Estimates, from a fitted model

For each compound: ML-estimated resistivity ρ [microhm-centimetres]; ML-estimated volume per atom V₀ [Å³]
CCoFe3 (Pm-3m) is 94 10.27
La$_{2}$W$_{2}$Si$_{2}$C is 148 19.30
GdRh3Si is 113 15.83
CeBe$_{3}$Ag is 50 15.23
Ho$_{3}$Au$_{2}$SiC$_{3}$ is 85 16.59
In$_{0.1}$Al$_{1.9}$Mo$_{3}$C is 193 13.46
Al$_{5}$PTl is 38.8 21.0
BaLu$_{10}$Ag$_{2}$Ge$_{8}$ is 79 22.8
Si$_{2}$Pb is 67 25.3
NbGePd is 138 15.59
Pr(Bi$_{3}$Cr)$_{4}$ is 172 26.6
ScCuC2 is 46.5 11.35
RhSn3 is 81 21.5
NbVSe5 is 182 21.6
CsSr$_{6}$ is 37.7 61.2
NdRuB2 is 139 13.27
ZrH$_{0.49}$F$_{1.47}$ is 76 12.09
Ca$_{3}$Y$_{6}$CoBi$_{6}$As$_{2}$ is 90 27.5
Si$_{2}$Co$_{0.06}$Ni$_{0.94}$ is 23.7 13.09
CeCu2Si0.3C1.7 is 71 14.13
LuIn8Fe4 is 101 19.19
NiBi$_{2}$ is 44.8 23.3
CeCuGe4Pt8 is 117 16.29
Mo2FeAl4Ge2 is 179 14.74
Co$_{0.75}$Cu$_{0.25}$ is 7.3 11.24
Re$_{0.5}$Mn$_{0.5}$ is 48.3 13.20
RuSiRh is 113 13.07
LaSiAs is 156 23.7
LuGe$_{2}$Ir$_{2}$ (I4/mmm) is 57 16.98
CeAl$_{7}$Zn$_{3}$ is 33.2 17.70
LuB2Ni2N (I4/mmm) is 43.7 10.33
YCrSb$_{3}$ is 103 23.8